{"compound": "Gd6Mg6Si5Ir2", "space_group": "Cmcm, orthorhombic", "method": "ML-DFT-r2SCAN", "Debye temperature [K]": 334}
{"compound": "LaCa5Pd6", "space_group": "Cmmm", "method": "ML-DFT-r2SCAN", "Debye temperature [K]": 233}
{"compound": "SrCr(AsO4)2", "space_group": "C2/m, monoclinic", "method": "ML-r2SCAN+U", "Debye temperature [K]": 458}
{"compound": "Nb5V2Ni2PtRh2", "space_group": "Cmcm, orthorhombic", "method": "ML-DFT-r2SCAN", "Debye temperature [K]": 391}